Output of a DFT surrogate for real and hypothetical materials (not simulated directly):

Te₀.₅₈Sb₀.₂₁Se₀.₂₁ glass; ML-r2SCAN+D3 (remark: a learned potential made the glass); predicted bandgap without tail states 0.91 eV
amorphous La47Si44Ti9 oxynitride with 33% N; ML-HSE06 (remark: a learned potential made the glass); predicted E_gap (incl. tail states) 3.74 eV
silicon scandium aluminum oxynitride glass (Sc/(Si+Sc+Al) = 0.31, Al/(Si+Sc+Al) = 0.12, N/(N+O) = 0.17); ML-HSE06 (remark: a learned potential made the glass); predicted E_gap (incl. tail states) 4.56 eV
a-(SiO2)0.87(Ta2O5)0.085(Y2O3)0.045; ML-r²SCAN (remark: a learned potential made the glass); predicted E_gap (incl. tail states) 4.19 eV